At the ML-r2SCAN+rVV10 with HSE06 band edges level, Zn on the Hg site (Zn_Hg) in ZnHg2S3 (space group Imm2) (under the most favorable growth conditions for the defect) (remark: further charges may be stable) shows an E_form at the VBM (q = 0) of -0.02 eV.

According to ML-DFT (r2SCAN), Mg2Ti2ZnGa12Ag6 (space group P3m1) has a frequency of the highest phonon mode of 274 1/cm.